Task: estimate the ML-r²SCAN result for HfReN$_{2}$ [R$\bar{3}$m].
Answer: resistivity at 300 K 33 μΩ cm

Task: estimate the ML-r²SCAN result for the (12$\bar{3}$2) facet of Tm$_{2}$GeSe [R$\bar{3}$m].
Answer: work function 3.9 eV

Q: What does ML-r²SCAN give for amorphous Zr$_{53}$Hf$_{28}$Ti$_{19}$ (at.%) (remark: a learned potential made the glass)?
A: The density is 8.2 g/cm³.

Task: estimate the ML-r2SCAN+rVV10 with HSE06 band edges result for a KMgF$_{3}$(100) [Pm$\bar{3}$m]/YCuO$_{2}$(10$\bar{1}$0) [P6$_{3}$/mmc] junction.
Answer: valence offset (film less substrate) -4.4 eV

Q: What does ML-r²SCAN give for Ca$_{2}$AuP$_{2}$ [C2/m]?
A: The estimated band gap is 0.0 eV.

Q: What does ML-r²SCAN give for the (110) facet of lead zinc tungstate (Pb$_{2}$ZnWO$_{6}$) [Fm$\bar{3}$m] (from the bulk band edges)?
A: The ionization potential is 6.6 eV.

Q: What does ML-r2SCAN+rVV10 with HSE06 band edges give for CoGa$_{3}$(001) [P4$_{2}$/mnm]/Cu$_{2}$HgGeS$_{4}$(110) [I$\bar{4}$2m] (remark: this method failed a lab check)?
A: The electron barrier is 0.4 eV.

Task: estimate the ML model of a learned potential result for amorphous Si$_{8}$As$_{48}$Se$_{25}$S$_{19}$ (at.%).
Answer: density 3.6 g/cm³

Q: What does ML-HSE06 + spin-orbit coupling give for the GaAsP (P fraction 0.25)/In$_{0.0625}$Al$_{0.5}$Ga$_{0.4375}$As heterojunction, coherently strained to (001)-oriented InP (remark: this method failed a lab check)?
A: The electron barrier from the first layer into the second is 0.3 eV.

Q: What does ML-GGA-PBEsol give for Mn$_{3}$Pt$_{4}$Al [P4/mmm]?
A: The resistivity at 300 K is 13 μΩ cm.

Q: What does ML-r2SCAN+D3 give for amorphous Ge$_{12}$As$_{50}$Te$_{19}$Se$_{19}$ (at.%) (remark: a learned potential made the glass)?
A: The formation energy is 0.1 eV/atom.

Q: What does ML-r2SCAN+rVV10 give for Ca$_{6}$CoNi$_{2}$B$_{6}$Sb$_{3}$ [I4/mmm]?
A: The shear modulus is 48 GPa.

Q: What does ML-r²SCAN give for the (31$\bar{4}$2) facet of Li$_{6}$Ba$_{2}$MgO$_{6}$ [R$\bar{3}$]?
A: The surface energy is 0.6 J/m².

Task: estimate the ML-HSE result for rubidium tetrafluoroborate (RbBF$_{4}$) [Pnma].
Answer: electronic permittivity 1.9

Task: estimate the ML-r²SCAN result for Sr$_{3}$Bi$_{2}$TeS$_{2}$O$_{14}$ [R$\bar{3}$c].
Answer: static permittivity 23

Task: estimate the ML-r2SCAN+rVV10 with HSE06 band edges result for Pnma SrRuO3(101) on I4/mmm Sr3Ti2O7(001) (remark: this method failed a lab check).
Answer: electron barrier 1.0 eV

Q: What does ML-r2SCAN+rVV10 give for bilayer HfZrS6 (remark: this method failed a lab check)?
A: The work of separation is 0.32 J/m².

Task: estimate the ML-DD-RSH-CAM result for Zr incorporated on the Si sublattice (Zr$_{\mathrm{Si}}$) in BaNi$_{2}$MgSi$_{2}$O$_{8}$ [P$\bar{3}$m1] (remark: further charges may be stable).
Answer: transition level above valence band (0/-1) 6.5 eV

Q: What does ML-r2SCAN+rVV10 give for amorphous (La$_{2}$O$_{3}$)$_{0.496}$(SiO$_{2}$)$_{0.336}$(HfO$_{2}$)$_{0.137}$(Al$_{2}$O$_{3}$)$_{0.031}$ (remark: a learned potential made the glass)?
A: The density is 5.8 g/cm³.

Q: What does ML-LDA give for Mo$_{4}$TcSiP$_{2}$ [I4/mcm]?
A: The shear modulus is 111 GPa.

Q: What does ML-r2SCAN+rVV10 give for Sc$_{2}$OBr$_{3}$ [C2/m]?
A: The hole mass is 12 m_e.

Task: estimate the ML-HSE result for interstitial H (H$_{\mathrm{i}}$) in Ba$_{4}$Sn$_{3}$O$_{10}$ [I4/mmm] (remark: further charges may be stable).
Answer: transition level above valence band (+1/0) 3.1 eV

Task: estimate the ML-LDA result for Zr$_{7}$NiC$_{6}$H$_{2}$ [R$\bar{3}$m].
Answer: shear modulus 133 GPa

Task: estimate the ML-r²SCAN result for the (110) facet of Zr$_{2}$FePd [Fm$\bar{3}$m].
Answer: surface energy 1.6 J/m²